A machine-learned model estimated all of the following values to approximate the stated functional; they are not calculations or measurements. Some random noise has been added.

The ML-estimated r2SCAN number for the relaxed work of separation (cost per unit area of detaching the film, with the impurity on the more favourable face) of WSi-ended W5Si3(110) (W5Si3 structure) coated with NiAl(110), with Cr at 0.54 monolayer coverage at the boundary (remark: not checked against measurements) is about 3.1 J/m2.
Note on Mo(110) in contact with N-ended ε-Fe2N-type Ta2N(11-21) across an interface containing 2.0 atoms of S per square nanometre (remark: not checked against measurements): relaxed separation energy per unit area with ML-estimated r2SCAN is 2.38 J/m2.
The table lists the ML-estimated r2SCAN+rVV10 relaxed work of separation for Pb(111) in contact with baddeleyite-type ZrO2(-111) across an interface containing 7.5e14 S atoms per square centimetre (remark: this method failed a lab check: a work of adhesion's change between two substrates) as about 0.4 J/m2.
The entry for Ca-ended CaTiO3(010) (orthorhombic perovskite structure) coated with Ag(111), with an amount of F equivalent to 0.87 ML at the boundary (remark: this method failed a lab check: a work of adhesion's change between two substrates) records the ML-estimated r2SCAN+rVV10 separation energy per unit area (after relaxation, impurity kept on the side that minimizes the energy) as 1.71 J/m².
For the relaxed work of separation of the CoAl(110)/WSi-ended W5Si3(110) (W5Si3 structure) interface with N impurities at 2.2e14 cm⁻² (remark: this method has passed no lab check, and failed one on pairs that react), ML-estimated r2SCAN+rVV10 yields about 3.39 J/m².
